Within ML-DFT (r2SCAN), amorphous Si–Sr–P–O (28.4 at.% Si, 2.7 at.% Sr, 2.7 at.% P and 66.2 at.% O) (remark: a learned potential made the glass) is found to have a static dielectric constant of 4.66. Within ML-DFT (r2SCAN), amorphous Sn–Ge–Al–Zr–O (11.7 at.% Sn, 9 at.% Ge, 7.3 at.% Al, 6.6 at.% Zr and 65.5 at.% O) (remark: a learned potential made the glass) is found to have a static dielectric constant of 12.9. amorphous W–B–O (24.2 at.% W, 1.3 at.% B and 74.5 at.% O) was studied in ML-DFT (r2SCAN) (remark: a learned potential made the glass), where its static dielectric constant equals 12.1. amorphous In–Ga–O (25.6 at.% In, 14.4 at.% Ga and 60 at.% O) was studied in ML-DFT (r2SCAN) (remark: a learned potential made the glass), where its static dielectric constant equals 14.7. amorphous BCN (atomic ratio B:C:N = 75:23:2, mass density 2.503 g cm⁻³) was studied in ML-DFT (r2SCAN) (remark: a learned potential made the glass), where its static dielectric constant equals 15.5. amorphous Si67Fe18Mg15 oxynitride with 55% N was studied in ML-DFT (r2SCAN) (remark: a learned potential made the glass), where its static dielectric constant equals 8.9. amorphous Hf–Al–Si–O (24.3 at.% Hf, 5.5 at.% Al, 4.5 at.% Si and 65.8 at.% O) was studied in ML-DFT (r2SCAN) (remark: a learned potential made the glass), where its static dielectric constant equals 15.0. Within ML-DFT (r2SCAN), amorphous GeSbSeS (atomic ratio Ge:Sb:Se:S = 9:44:26:21) (remark: a learned potential made the glass) is found to have a static dielectric constant of 23.8. amorphous Al–La–Y–P–O (28 at.% Al, 4.7 at.% La, 3.5 at.% Y, 2.7 at.% P and 61.1 at.% O) was studied in ML-DFT (r2SCAN) (remark: a learned potential made the glass), where its static dielectric constant equals 10.8. amorphous Ti–Zr–O (23.3 at.% Ti, 10 at.% Zr and 66.7 at.% O) was studied in ML-DFT (r2SCAN) (remark: a learned potential made the glass), where its static dielectric constant equals 29.0. amorphous Si–Ti–O (25.3 at.% Si, 8 at.% Ti and 66.7 at.% O) was studied in ML-DFT (r2SCAN) (remark: a learned potential made the glass), where its static dielectric constant equals 5.43. amorphous In–Zn–W–O (25.6 at.% In, 7.3 at.% Zn, 5.4 at.% W and 61.8 at.% O) was studied in ML-DFT (r2SCAN) (remark: a learned potential made the glass), where its static dielectric constant equals 17.1. Within ML-DFT (r2SCAN), amorphous Sr–Sn–Al–Ga–O (21.9 at.% Sr, 11 at.% Sn, 6.3 at.% Al, 3 at.% Ga and 57.8 at.% O) (remark: a learned potential made the glass) is found to have a static dielectric constant of 12.6. Within ML-DFT (r2SCAN), amorphous Ge23Te52S25 (remark: a learned potential made the glass) is found to have a static dielectric constant of 17.5. Within ML-DFT (r2SCAN), amorphous In–Sr–Ge–O (33.9 at.% In, 5.7 at.% Sr, 1.2 at.% Ge and 59.1 at.% O) (remark: a learned potential made the glass) is found to have a static dielectric constant of 15.2. Within ML-DFT (r2SCAN), amorphous SiN:H (59 at.% Si, 20 at.% N and 21 at.% H, mass density 1.936 g cm⁻³) (remark: a learned potential made the glass) is found to have a static dielectric constant of 9.6. Within ML-DFT (r2SCAN), amorphous Al–La–Ta–O (21.2 at.% Al, 11.4 at.% La, 5.3 at.% Ta and 62.1 at.% O) (remark: a learned potential made the glass) is found to have a static dielectric constant of 15.1. Within ML-DFT (r2SCAN), amorphous Zn–Mg–Ge–O (32.1 at.% Zn, 9.4 at.% Mg, 5.7 at.% Ge and 52.8 at.% O) (remark: a learned potential made the glass) is found to have a static dielectric constant of 11.3. Within ML-DFT (r2SCAN), amorphous Zr–Al–B–O (26.1 at.% Zr, 5.9 at.% Al, 2.8 at.% B and 65.2 at.% O) (remark: a learned potential made the glass) is found to have a static dielectric constant of 19.9. amorphous Si–Zr–O–N (30.7 at.% Si, 5.8 at.% Zr, 44.4 at.% O and 19 at.% N) was studied in ML-DFT (r2SCAN) (remark: a learned potential made the glass), where its static dielectric constant equals 7.03. Within ML-DFT (r2SCAN), amorphous Si–B–Y–O (20.5 at.% Si, 12.6 at.% B, 2.9 at.% Y and 64.1 at.% O) (remark: a learned potential made the glass) is found to have a static dielectric constant of 4.54. amorphous Al–Ti–O–N (37.8 at.% Al, 5.6 at.% Ti, 34 at.% O and 22.6 at.% N) was studied in ML-DFT (r2SCAN) (remark: a learned potential made the glass), where its static dielectric constant equals 11.3. Within ML-DFT (r2SCAN), amorphous SbNSeS (atomic ratio Sb:N:Se:S = 16:45:7:32) (remark: a learned potential made the glass) is found to have a static dielectric constant of 13.6. amorphous Ge–Ga–Al–O (24.6 at.% Ge, 8.1 at.% Ga, 2.5 at.% Al and 64.9 at.% O) was studied in ML-DFT (r2SCAN) (remark: a learned potential made the glass), where its static dielectric constant equals 7.26. Within ML-DFT (r2SCAN), amorphous AlSiN (atomic ratio Al:Si:N = 17:77:6, mass density 2.650 g cm⁻³) (remark: a learned potential made the glass) is found to have a static dielectric constant of 18.5. Within ML-DFT (r2SCAN), amorphous Al–Zr–Ba–O (20.4 at.% Al, 14.3 at.% Zr, 3 at.% Ba and 62.3 at.% O) (remark: a learned potential made the glass) is found to have a static dielectric constant of 14.2. Within ML-DFT (r2SCAN), amorphous Si–Y–Zr–O (21.6 at.% Si, 9.4 at.% Y, 3.8 at.% Zr and 65.1 at.% O) (remark: a learned potential made the glass) is found to have a static dielectric constant of 8.7. Within ML-DFT (r2SCAN), amorphous Hf50Mg34Si16 oxide (remark: a learned potential made the glass) is found to have a static dielectric constant of 13.7. amorphous W86Si8Mg6 oxide was studied in ML-DFT (r2SCAN) (remark: a learned potential made the glass), where its static dielectric constant equals 10.3. amorphous Ta–Si–Hf–Al–O (15.9 at.% Ta, 6.5 at.% Si, 6.2 at.% Hf, 2.5 at.% Al and 68.9 at.% O) was studied in ML-DFT (r2SCAN) (remark: a learned potential made the glass), where its static dielectric constant equals 12.6. amorphous Zr35Hf35Si30 oxynitride with 50% N was studied in ML-DFT (r2SCAN) (remark: a learned potential made the glass), where its static dielectric constant equals 20.3. Within ML-DFT (r2SCAN), amorphous GeSbSe (atomic ratio Ge:Sb:Se = 7:51:42) (remark: a learned potential made the glass) is found to have a static dielectric constant of 31.4.